Machine-learning estimates, not calculations

crystal	method	remark	separation work [J/m^2]
Hf$_2$Si(101) (I4/mcm) grown on BaBr$_2$(001) (Pnma)	ML-estimated r2SCAN+rVV10	this method failed a lab check: work of separation	0.81
P41212 Ti5Si4(101) on I41/amd MoB(001)	ML-estimated r2SCAN+rVV10	-	4.23
Mg(10$\bar{1}$1) (P6$_3$/mmc) grown on Ta(110) (Im$\bar{3}$m)	ML-estimated r2SCAN+rVV10	-	2.58
PtGe(001) (Pnma) grown on PbSe(100) (Fm$\bar{3}$m)	ML-estimated r2SCAN+rVV10	this method failed a lab check: work of separation	0.77
Pd(111) (Fm$\bar{3}$m) grown on Na(111) (Im$\bar{3}$m)	ML-estimated r2SCAN+rVV10	-	1.96
TaC(100) (Fm$\bar{3}$m) grown on Al(110) (Fm$\bar{3}$m)	ML-estimated r2SCAN+rVV10	-	1.68
P4/nmm PbBrF(001) on F-43m GaAs(110)	ML-estimated r2SCAN+rVV10	-	0.19
Hf$_5$Ge$_3$(10$\bar{1}$0) (P6$_3$/mcm) grown on LaAlO$_3$(110) (Pm$\bar{3}$m)	ML-estimated r2SCAN+rVV10	this method failed a lab check: work of separation	2.68
GeO$_2$(100) (P4$_2$/mnm) grown on Ba$_2$ZrO$_4$(001) (I4/mmm)	ML-estimated r2SCAN+rVV10	-	0.61
Hf$_5$Te$_4$(110) (I4/m) grown on KAuO$_2$(011) (Pmmm)	ML-estimated r2SCAN+rVV10	this method failed a lab check: work of separation	1.15
Pm-3m CoGa(110) on Fm-3m Co2FeAl(110)	ML-estimated r2SCAN+rVV10	-	4.65
MoP(10$\bar{1}$0) (P$\bar{6}$m2) grown on ThRh$_3$(110) (Pm$\bar{3}$m)	ML-estimated r2SCAN+rVV10	-	4.2